Rough figures, taken from calculations and perturbed at random

[approximate HSE06] monoclinic HfO2, Sn–In complex (Sn_Hf–In_Hf): binding energy (positive if they attract) (In_Hf(-1) + Sn_Hf(-2) → In_Hf–Sn_Hf(-3)) = -0.2 eV
[approximate HSE06] molybdenite (MoS2) (space group P63/mmc, No. 194), H–vacancy complex (H_i–Vac_S): binding energy (positive if they attract) (v_S(-1) + H_i(0) → v_S–H_i(-1)) = 2.32 eV